Machine-learning estimates for real and hypothetical materials (not first-principles results):

| crystal | space group | case | theory | remark | result |
|---|---|---|---|---|---|
| two-layer MnSb₂Te₄ | - | - | ML-r2SCAN+rVV10 | this method failed a lab check | reversible work of separation per unit interface area 0.31 J/m2 |
| Er₆Fe₄Sn₆Ru₂C₃ | #4 | - | ML-PBEsol | - | bulk elastic modulus 117 GPa |
| SrMg₈Hg₃Be₄Se₁₆ | #119 | - | ML-r2SCANh | - | E_form -1.2 eV per atom |
| SrYAgS₃ | #63 | (011) slab, from the bulk band edges | ML-HSE06 | - | ionisation energy 6.3 eV |
| TiC(100)/ML MoSi₂N₄ contact | - | - | ML-r2SCAN+rVV10 | - | work of separation without relaxation 0.4 J/m2 |
| amorphous Si₃₅.₂Al₃.₁O₃₅.₂N₂₆.₅ | - | - | ML-r2SCAN | a learned potential made the glass | total dielectric constant (electronic + ionic) 6.1 |
| Sn on amorphous HfSiO4 | - | - | ML-r2SCAN | a learned potential made the glass; this method failed a lab check | metal gate effective work function 4.4 eV |
| β-Ga₁.₂₅Al₀.₇₅O₃–β-In₀.₅Al₀.₅GaO₃ heterointerface on a (001) β-Al₁.₅Ga₀.₅O₃ substrate | - | - | an ML model of a dielectric-dependent hybrid + SOC | this method failed a lab check | CBO (β-Al₀.₅In₀.₅GaO₃ relative to β-Al₀.₇₅Ga₁.₂₅O₃) -0.9 eV |